Crystal, Symmetry, System, Functional, Solution enthalpy referenced to the pure solute element [eV]
hexagonal zirconium, "P63/mmc, no. 194", dilute limit of Fe doping, ML-r²SCAN, 1.05
hexagonal gallium, "P63/mmc, no. 194", dilute limit of Ag doping, ML-r²SCAN, 0.40
hexagonal indium, "P63/mmc, no. 194", dilute limit of Sb doping, ML-r²SCAN, 0.35
cubic vanadium, "I-43m, no. 217", dilute limit of Hf doping, ML-r²SCAN, 0.73
cubic palladium, "Fm-3m, no. 225", dilute limit of P doping, ML-r²SCAN, -0.94
Co, Im-3m, dilute Sn solute, ML-r²SCAN, 0.68
Ti, P63/mmc, dilute Ni solute, ML-r²SCAN, 0.26
bcc aluminum, -, dilute limit of Cu doping, ML-r²SCAN, -0.09
cubic iridium, "Fm-3m, no. 225", dilute limit of Cu doping, ML-r²SCAN, 0.48
hexagonal ruthenium, "P63/mmc, no. 194", dilute limit of Mg doping, ML-r²SCAN, 0.97
tetragonal tin, "I41/amd, no. 141", dilute limit of Zr doping, ML-r²SCAN, 0.24
fcc gold, -, dilute limit of Sc doping, ML-r²SCAN, -2.52
bcc tungsten, -, dilute limit of Mg doping, ML-r²SCAN, 1.34